non-crystalline Si$_{0.66}$Ca$_{0.22}$Mg$_{0.12}$O$_{1.66}$ / ML-r2SCAN+rVV10 (remark: a learned potential made the glass) / Young's modulus (Y): 72 GPa
non-crystalline In$_{0.64}$Zn$_{0.25}$Ga$_{0.11}$O$_{1.38}$ / ML-r2SCAN+rVV10 (remark: a learned potential made the glass) / Young's modulus (Y): 106 GPa
non-crystalline Ta$_{0.87}$Hf$_{0.13}$O$_{2.435}$ / ML-r2SCAN+rVV10 (remark: a learned potential made the glass) / Young's modulus (Y): 97 GPa
non-crystalline Ga$_{0.23}$Sb$_{0.23}$Te$_{0.54}$ / ML-r2SCAN+rVV10 (remark: a learned potential made the glass) / Young's modulus (Y): 25 GPa